Estimates only: a machine-learned model predicted what each named method would give, and no value below is a calculation or measurement. Some random noise has been added.

For reference, the ML-estimated HSE06 defect binding energy (pair and separate parts all uncharged, positive means bound) for one S atom in place of a host As atom directly beside one Ta atom in an interstitial position in InGaAs2 (P-4m2) is about 0.2 eV.
For a system consisting of one Br atom in place of a host S atom with a single Ru adatom as its nearest neighbour in monolayer MoS2 (remark: all defects neutral), the ML-estimated HSE06 defect-pair binding energy is 1.89 eV.
Checked the ML-estimated HSE06 binding energy (energy released when two neutral defects form a neutral pair) for Li at a site normally held by Ga next to interstitial Ti in InGaAs2 (P-4m2) and got 2.1 eV.
The pair dissociation energy (energy needed to split the neutral pair into isolated neutral defects) obtained with ML-estimated HSE06 for a pair of adjacent defects in monolayer MoSe2 comprising N substituting for Se and the P-on-Mo substitution is 0.9 eV.
According to ML-estimated HSE06, the pair binding strength (energy by which the neutral pair lies below its separate neutral constituents) for the Pd interstitial with a single Cl interstitial as its nearest neighbour in Al2O3 (R-3c) equals 5.67 eV.
Q: What is the ML-estimated HSE06 neutral complex binding energy for the nearest-neighbour pair of Be occupying one Cd site and an extra Na atom between lattice sites in zinc-blende CdTe? A: about 0.7 eV.
Turning to an interstitial Mo atom as a nearest neighbour of an interstitial Li atom in Al2O3 (C2/m), the ML-estimated HSE06 pairing energy (isolated neutral defects minus neutral pair, positive if bound) amounts to 0.4 eV.
Modelling a defect pair in SiC (P63mc) with Ba occupying one Si site next to the Bi-on-C substitution with ML-estimated HSE06, one finds that the neutral-state binding energy is 1.6 eV.
With the ML-estimated HSE06 functional, the neutral complex binding energy for the Na_i defect next to an interstitial Cu atom in bulk 2H-WS2 works out to 0.8 eV.
